| Compound | Symmetry | Theory | CBM effective mass [m₀] |
|---|---|---|---|
| LaB2O4Cl | P-1 | ML-r2SCAN+rVV10 | 20 |
| Hg4U(SCN)8 | P4/n | ML-r2SCAN+rVV10 | 13 |
| CsLiPuS3 | P2_1/c | ML-r2SCAN+rVV10 | 11 |
| Be2TeS | P-4m2 | ML-HSE06 with spin-orbit coupling where it matters, over all directions | 0.3 |
| RbNaLi6Si2O8 | P6322 | ML-r²SCAN | 0.5 |
| Sr2CrPaSe6 | P2_1/c | ML-r²SCAN | 7 |
| FrK4H5 | C2/m | ML-r2SCAN+rVV10 | 0.6 |
| ordered SrTe0.75Se0.25 | P2/c | ML-r2SCAN+rVV10 | 0.4 |
| Nd2HgC4N8 | P2_12_12_1 | ML-r²SCAN | 1.5 |
| BaSrZnTe3 | Pnma | ML-r2SCAN+rVV10 | 0.4 |
| Be5Zn5Cd5Se9S6 | C222_1 | ML-r2SCAN+rVV10 | 0.21 |
| C25H34O3 | P1 | ML-r2SCAN+rVV10 | 11 |